# Output of a DFT surrogate for possibly hypothetical materials

ML-r²SCAN+rVV10 with HSE06 band edges run on R-3c alumina(0001) contacted by P-3m1 silver subfluoride (01-11) (remark: this method failed a lab check) finished: φBn = 5.3 eV